{"formula": "film of tetragonal CuAl₂(211) on cubic SiC₂N₄(111)", "xc": "ML-r2SCAN+rVV10 with HSE06 band edges", "remark": "this method failed a lab check", "electron injection barrier [eV]": 2.37}
{"formula": "film of cubic ScSe(100) on cubic PbS(100)", "xc": "ML-r2SCAN+rVV10 with HSE06 band edges", "remark": "this method failed a lab check", "electron injection barrier [eV]": -0.65}
{"formula": "film of cubic NdSe(100) on cubic RuS₂(100)", "xc": "ML-r2SCAN+rVV10 with HSE06 band edges", "remark": "this method failed a lab check; 4f levels left out", "electron injection barrier [eV]": 0.16}
{"formula": "film of cubic TiN(100) on spinel MgIn₂S₄(100)", "xc": "ML-r2SCAN+rVV10 with HSE06 band edges", "remark": "this method failed a lab check", "electron injection barrier [eV]": 0.36}
{"formula": "film of tetragonal Pd₄Se(001) on chalcopyrite CuAlTe₂(110)", "xc": "ML-r2SCAN+rVV10 with HSE06 band edges", "remark": "this method failed a lab check", "electron injection barrier [eV]": 1.38}
{"formula": "film of trigonal PtSe₂(0001) on monoclinic SrAl₄O₇(100)", "xc": "ML-r2SCAN+rVV10 with HSE06 band edges", "remark": "this method failed a lab check", "electron injection barrier [eV]": 3.78}
{"formula": "film of tetragonal CuAl₂(110) on trigonal ZrSe₂(0001)", "xc": "ML-r2SCAN+rVV10 with HSE06 band edges", "remark": "this method failed a lab check", "electron injection barrier [eV]": 0.16}
{"formula": "film of monoclinic Ni₃Sn₄(100) on tetragonal ZnGa₂Te₄(100)", "xc": "ML-r2SCAN+rVV10 with HSE06 band edges", "remark": "this method failed a lab check", "electron injection barrier [eV]": 1.08}
{"formula": "P-6m2 NbN(10-10) on P63/mmc BaAgP(10-10)", "xc": "ML-r2SCAN+rVV10 with HSE06 band edges", "remark": "this method failed a lab check", "electron injection barrier [eV]": 0.78}
{"formula": "film of tetragonal MoO₂(001) on trigonal Pd₃P₂S₈(0001)", "xc": "ML-r2SCAN+rVV10 with HSE06 band edges", "remark": "this method failed a lab check", "electron injection barrier [eV]": 0.46}
{"formula": "film of fcc Au(110) on chalcopyrite AgInTe₂(001)", "xc": "ML-r2SCAN+rVV10 with HSE06 band edges", "remark": "this method failed a lab check", "electron injection barrier [eV]": 0.47}
{"formula": "film of cubic YMg(110) on cubic AlP(110)", "xc": "ML-r2SCAN+rVV10 with HSE06 band edges", "remark": "this method failed a lab check", "electron injection barrier [eV]": 0.42}
{"formula": "film of tetragonal WSi₂(001) on cubic GaP(100)", "xc": "ML-r2SCAN+rVV10 with HSE06 band edges", "remark": "this method failed a lab check", "electron injection barrier [eV]": 1.50}
{"formula": "film of fcc Ag(110) on rhombohedral Ga₂O₃(011̄2)", "xc": "ML-r2SCAN+rVV10 with HSE06 band edges", "remark": "this method failed a lab check", "electron injection barrier [eV]": 1.03}
{"formula": "film of rutile IrO₂(100) on rock-salt MgO(100)", "xc": "ML-r2SCAN+rVV10 with HSE06 band edges", "remark": "this method failed a lab check", "electron injection barrier [eV]": 4.13}
{"formula": "film of hexagonal Hf₂S(101̄2) on γ-AgI(110)", "xc": "ML-r2SCAN+rVV10 with HSE06 band edges", "remark": "this method failed a lab check", "electron injection barrier [eV]": 0.54}